{"formula": "SmSr11", "sg": "Pm-3m", "xc": "ML-r2SCAN, quasi-harmonic to first order", "α_V/3 at 300 K (r2SCAN) [10⁻⁶/K]": 18.4}
{"formula": "GeAs₃W₂", "sg": "I4/mmm", "xc": "ML-r2SCAN, quasi-harmonic to first order", "α_V/3 at 300 K (r2SCAN) [10⁻⁶/K]": 7.9}
{"formula": "MgSiP2", "sg": "I-42d", "xc": "ML-r²SCAN", "average linear thermal expansion coefficient at 300 K [10⁻⁶/K]": 4.1}
{"formula": "Re₂O(SeO₃)(SeO₄)", "sg": "C2/c", "xc": "ML-r2SCAN+rVV10, quasi-harmonic to first order", "α_V/3 at 300 K (r2SCAN) [10⁻⁶/K]": 12.7}
{"formula": "Gd₃LaO₆", "sg": "P4₂/nnm", "xc": "ML-r2SCAN, quasi-harmonic to first order", "α_V/3 at 300 K (r2SCAN) [10⁻⁶/K]": 7.1}
{"formula": "HfSn", "sg": "Pnma", "xc": "ML-r2SCAN, quasi-harmonic to first order", "α_V/3 at 300 K (r2SCAN) [10⁻⁶/K]": 9.9}
{"formula": "Y2Si", "sg": "C2/m", "xc": "ML-r2SCAN, quasi-harmonic to first order", "α_V/3 at 300 K (r2SCAN) [10⁻⁶/K]": 9.3}
{"formula": "In4Te3Mo2Se3S4", "sg": "P21", "xc": "ML-r2SCAN, quasi-harmonic to first order", "α_V/3 at 300 K (r2SCAN) [10⁻⁶/K]": 9.4}